Estimated by a model fitted to DFT

Pnma NiGe(101) on P63/mcm Sc5Si3(0001) / ML-estimated r²SCAN+rVV10 / W_sep: 3.05 J/m^2
BiI3(01-12) with a SrZn2P2(10-11) overlayer / ML-estimated r²SCAN+rVV10 / W_sep: 0.39 J/m^2
R-3 Pd20Te7(01-12) on P4/mmm CoPt(001) / ML-estimated r²SCAN+rVV10 / W_sep: 3.2 J/m^2
K(100) with a CoSi2(111) overlayer / ML-estimated r²SCAN+rVV10 / W_sep: 1.15 J/m^2